# Properties predicted by machine learning for materials that may not exist

amorphous Ga52Si18As16Zn14 oxide by ML-r²SCAN+rVV10 (remark: a learned potential made the glass) => ρ 4.43 g/cm^3
wurtzite-structured beryllium oxide (11−20)–copper(001) interface by ML-r²SCAN+rVV10 (remark: this method failed a lab check) => reversible work per unit area to separate the interface into two free surfaces 0.69 J m-2
film of crystalline zirconium nitride on a-Al2O3, with 4.5 O/nm² at the interface by ML-r²SCAN (remark: a learned potential made the glass) => work of separation W_sep without relaxation 4.40 J m-2
Ca9Y3Ag10Pd2 [Cmmm] by ML-PBEsol => bulk modulus B 49.9 GPa